Values estimated by a neural network for materials that may not exist

We ran ML-r2SCAN+rVV10 on CsNbRb2S4 (No. 2) and found that its electron band mass is 2.44 m_0.